* tetragonal Ca5BeO6 (P42_12): ML-r²SCAN + spin-orbit coupling electronic band gap at the r2SCAN+SOC level 4.47 eV
* rhombohedral Sn2(TeO4)3 (R-3): ML-HSE06 estimated direct gap E_g^dir 3.21 eV